Read every value below as a machine-learned estimate of what the stated method would give, not as a calculation or measurement. Some random noise has been added.

Entry for the W (110)/TaN-terminated TaN (10-11) (tungsten carbide structure) interface with a sheet density of 3.3e14 N atoms per cm² (remark: not checked against measurements): estimated r2SCAN relaxed work of separation (cost per unit area of detaching the film, with the impurity on the more favourable face) = 2.84 J m-2.
For a system consisting of the molybdenum interstitial adjacent to silver on a lattice site in diamond cubic Si, the estimated HSE06 pairing energy (isolated defects minus complex) for neutral defects is 1.9 eV.
Note that the estimated r2SCAN+rVV10 work of separation for the Nb (110)/TiAl-terminated Ti3AlC (111) (antiperovskite structure) interface with Cr at an areal density of 12.8 nm^-2 (remark: this method has passed no lab check, and failed one on pairs that react) is 4.8 J m-2.
In this work, the binding energy Eb (neutral pair from neutral constituents, positive means attraction) for the zirconium–iron complex (ZrSi–FeSi) in diamond cubic Si at the estimated HSE06 level is 1.9 eV.
The estimated HSE06 prediction for the defect-pair binding energy of P substituting for Mo in the first coordination shell of Bi on the Mo sublattice in ML MoTe2 (remark: all defects neutral) is 1.0 eV.
The relaxed work of separation that estimated r2SCAN assigns to an overlayer of Cu (001) on TaN (001) (rock salt structure) with C impurities at 1.0e15 cm⁻² at the buried interface (remark: not checked against measurements) is 2.2 J m-2.
For the binding energy (positive if they attract) (between neutral defects) for Cl on P's site next to Co on Ga's site in zinc-blende GaP (F-43m), the estimated HSE06 value is 0.3 eV.
For reference, the estimated r2SCAN relaxed work of separation (impurity left on the energetically preferred surface) for the Ru (0001)/SrO (001) (rock salt structure) interface after the addition of Cr at a dose of 9.7e14 cm^-2 (remark: not checked against measurements) is 1.8 J m-2.
The estimated HSE06 data give the association energy for neutral pair from neutral constituents (positive means attraction) for Zn on Ge's site next to interstitial Ti in diamond-cubic Ge (Fd-3m) as about 1.78 eV.
Note that the estimated HSE06 complex binding energy (energy released on pairing) for neutral defects for an interstitial carbon atom neighboring oxygen on the silicon site in zincblende Si<sub>0.5</sub>Ge<sub>0.5</sub> (F-43m, long-range-ordered alloy) is about 2.78 eV.
For the (Cu(Si)–Li(Si)) defect complex in diamond cubic Si, we find the estimated HSE06 binding energy of the complex (neutral defects, energy cost of separating the pair) to be 1.5 eV.
For a pair made of selenium substituting for oxygen and bismuth substituting for aluminum in θ-Al2O3 (C2/m), the Eb (neutral pair from neutral constituents, positive if bound) expected from estimated HSE06 is -0.19 eV.
For reference, the estimated HSE06 complex binding energy (> 0 is attractive) for neutral defects for the complex formed by a bismuth dopant on an oxygen site and the sulfur interstitial in o-HfO2 (Pca21, No. 29) is 1.68 eV.
